{"formula": "Sb(0001) in contact with X2 oxyorthosilicate-type Y₂SiO₅(001)", "xc": "ML-r²SCAN+rVV10", "remark": "this method failed a lab check", "work of separation (WoS) [J/m2]": 0.41}
{"formula": "cubic Cu(111)/trigonal CaMg₂As₂(0001) junction, coincidence cell 2", "xc": "ML-r²SCAN+rVV10", "remark": "this method failed a lab check", "work of interfacial separation [J/m2]": 1.35}
{"formula": "HfSnO₄", "sg": "P1̄", "case": "vacancy-mediated O self-diffusion, ion charge: -2, path: the easiest", "xc": "ML-r²SCAN on a learned potential's paths", "E_mig [eV]": 0.93}
{"formula": "monolayer HfSe2 on Sc(0001)", "xc": "ML-r²SCAN+rVV10", "unrelaxed work of separation W_sep [J/m2]": 2.12}
{"formula": "Ba3Ta4O13", "sg": "P-3m1", "case": "at 300 K", "xc": "ML-DFT (r2SCAN)", "kL (no isotope scattering) [W m⁻¹ K⁻¹]": 2.77}
{"formula": "Rh2Si on GaN(10-10)", "xc": "ML-DFT (r2SCAN)", "interface energy per unit area [J/m2]": 1.68}
{"formula": "tetragonal NbAs(103) on hexagonal TlInS₂(0001)", "xc": "ML-r²SCAN+rVV10 with HSE06 band edges", "remark": "this method failed a lab check", "electron barrier height [eV]": 0.43}
{"formula": "amorphous AlSiOxNy (Al:Si = 67:33, O:N = 66:34)", "xc": "ML-hybrid DFT (HSE06)", "remark": "a learned potential made the glass", "estimated band gap including tail states [eV]": 4.22}
{"formula": "Ca₃MgS₄", "sg": "Pmn2₁", "xc": "ML-HSEsol", "optical permittivity ε_opt": 3.69}
{"formula": "Mn₂Au₂Te", "sg": "I4̄m2", "xc": "ML-r²SCAN+rVV10", "formation energy from the elements [eV/atom]": -0.24}
{"formula": "CuRe2Pd4AuO14", "sg": "P-1", "xc": "ML-r²SCAN+U", "bulk modulus B [GPa]": 59}
{"formula": "rhombohedral PdCoO₂(011̄2)/cubic InP(110) junction", "xc": "ML-r²SCAN+rVV10", "remark": "this method failed a lab check", "work of interfacial separation [J/m2]": 1.15}
{"formula": "Ca₅CrGe₃", "sg": "Imm2", "case": "(010) slab", "xc": "ML-DFT (PBEsol)", "E_vac − EF [eV]": 2.78}
{"formula": "CdCoO₂", "sg": "R3̄m", "xc": "ML-r²SCAN+U", "estimated electronic band gap [eV]": 0.61}
{"formula": "RbSbAs", "sg": "C2/m", "xc": "ML-DD-RSH-CAM with spin-orbit coupling", "estimated electronic band gap [eV]": 0.98}
{"formula": "rhombohedral La₂GeI₂(0001) on top of trigonal Sm₂O₂S(0001), coincidence cell 2", "xc": "ML-r²SCAN+rVV10 with HSE06 band edges", "remark": "4f levels left out", "valence-band edge of La₂GeI₂ above that of Sm₂O₂S [eV]": 0.63}
{"formula": "KLaTiS4", "sg": "P-1", "xc": "ML-GW (G₀W₀@r²SCAN)", "estimated electronic band gap [eV]": 3.75}
{"formula": "amorphous SiYTaOxNy (Si:Y:Ta = 84:13:3, O:N = 79:21)", "xc": "an ML model of a learned potential", "specific mass [g/cm³]": 2.99}
{"formula": "Ni(111) on CaZrO3(001) (orthorhombic perovskite structure)", "xc": "ML-r²SCAN+rVV10 with HSE06 band edges", "electron barrier height [eV]": 1.94}
{"formula": "SrMg₅As₄", "sg": "P3̄m1", "xc": "ML-r²SCAN and r²SCAN+rVV10", "optical permittivity ε_opt": 8.3}
{"formula": "Ca₃Al₂F₁₂", "sg": "Pnnm", "xc": "ML-DFT (r2SCAN)", "static k value": 5.93}
{"formula": "LaCo₂", "sg": "Fd3̄m", "xc": "ML-DFT (PBEsol)", "room-temperature resistivity [uOhm cm]": 51}
{"formula": "Rb2KPaO4", "sg": "P2/m", "xc": "ML-hybrid DFT (HSE06)", "static k value": 12.7}
{"formula": "amorphous Ga₀.₁₁Ge₀.₃₉Se₀.₅", "xc": "ML-r²SCAN+D3", "remark": "a learned potential made the glass", "formation energy per atom (ΔEf) [eV/atom]": -0.21}
{"formula": "Sn₂SeS₃", "sg": "P6₃/mmc", "xc": "ML-r²SCAN+rVV10", "formation energy from the elements [eV/atom]": -0.47}
{"formula": "Tb5Ru2As2", "sg": "Cmcm", "xc": "ML-hybrid DFT (HSE06)", "remark": "4f levels left out", "estimated electronic band gap [eV]": 0.00}
{"formula": "Sc3CoC4 on GaN(000-1)", "xc": "ML-DFT (r2SCAN)", "interface energy per unit area [J/m2]": 0.05}
{"formula": "CaAgYSe3", "sg": "P21/m", "case": "Y vacancy, in the growth that favours it most", "xc": "ML-r²SCAN+rVV10 with HSE06 band edges", "remark": "further charges may be stable", "formation energy ΔEf with the Fermi level at the center of the bandgap [eV]": 1.26}
{"formula": "orthorhombic LaScO₃(100) on top of orthorhombic Bi₂SiO₅(100)", "xc": "ML-r²SCAN+rVV10 with HSE06 band edges", "valence-band edge of LaScO₃ above that of Bi₂SiO₅ [eV]": -0.13}
{"formula": "PbSnO₃/Ba₀.₅Ca₀.₅Zr₀.₂₅Hf₀.₇₅O₃ interface, (001) orientation, at the in-plane lattice constant of YInO₃", "xc": "an ML model of a dielectric-dependent hybrid + spin-orbit coupling", "remark": "this method failed a lab check", "valence-band edge of PbSnO₃ above that of Ba₀.₅Ca₀.₅Zr₀.₂₅Hf₀.₇₅O₃ [eV]": 0.93}
{"formula": "ZrZn₇Ga₃Cu₂Si₂", "sg": "P2₁/m", "xc": "ML-DFT (r2SCAN)", "shear elastic modulus [GPa]": 48.6}
{"formula": "CsCuS₃", "sg": "C2/c", "xc": "ML-r²SCAN+rVV10", "shear elastic modulus [GPa]": 8.7}